Surrogate-model predictions

{"formula": "rhombohedral Ga₂O₃ (011̄2)/wurtzite-derived Zn₂PN₃ (100)", "xc": "ML-estimated r²SCAN+rVV10", "work of separation per unit area [J/m2]": 2.6}
{"formula": "orthorhombic NiSi (001)/tetragonal SrGa₄ (101)", "xc": "ML-estimated r²SCAN+rVV10", "work of separation per unit area [J/m2]": 2.1}
{"formula": "Pd (001) deposited on MoB (110) (α-MoB type)", "xc": "ML-estimated r²SCAN+rVV10", "remark": "this method has passed no lab check, and failed one on pairs that react", "interface separation energy [J/m2]": 4.2}
{"formula": "Pm-3m NiAl(110) on P63/mcm Hf5Al3N(10-11)", "xc": "ML-estimated r²SCAN+rVV10", "work of separation per unit area [J/m2]": 3}
{"formula": "Im-3m Li(110) on P-6m2 WC(10-11)", "xc": "ML-estimated r²SCAN+rVV10", "work of separation per unit area [J/m2]": 2.1}
{"formula": "cubic LaRh₂ (100)/cubic YB₁₂ (100)", "xc": "ML-estimated r²SCAN+rVV10", "work of separation per unit area [J/m2]": 3.6}
{"formula": "I-42d ZnSnSb2(110) on Pnnm PtO2(100)", "xc": "ML-estimated r²SCAN+rVV10", "work of separation per unit area [J/m2]": 2.3}
{"formula": "Ce (111) deposited on B-ended Mo₂B (001) (CuAl2 type)", "xc": "ML-estimated r²SCAN+rVV10", "remark": "this method has passed no lab check, and failed one on pairs that react", "interface separation energy [J/m2]": 3.4}
{"formula": "hexagonal MoP (101̄0)/tetragonal HgI₂ (001)", "xc": "ML-estimated r²SCAN+rVV10", "remark": "this method failed a lab check: work of separation", "work of separation per unit area [J/m2]": 0.4}
{"formula": "orthorhombic LaRh (010)/orthorhombic SrCaGe (001)", "xc": "ML-estimated r²SCAN+rVV10", "remark": "this method failed a lab check: work of separation", "work of separation per unit area [J/m2]": 1.1}
{"formula": "Fm-3m CaO(100) on I4/mmm Ba2ZnN2(001)", "xc": "ML-estimated r²SCAN+rVV10", "work of separation per unit area [J/m2]": 0.5}
{"formula": "Fm-3m Co2MnSi(111) on Pm-3n V3Si(100)", "xc": "ML-estimated r²SCAN+rVV10", "work of separation per unit area [J/m2]": 4.9}